Surrogate-model predictions for known or invented materials (not simulated directly).

ML-DFT-r2SCAN gives Co5Pt4Ir [P4/mmm] an interband imaginary permittivity ε″ at 0.5 eV of 97.